According to ML-r²SCAN, crystalline AlNbN2 in contact with Al2O3 (remark: a learned potential made the glass) has a work of separation W_sep without relaxation of 2.44 J/m2.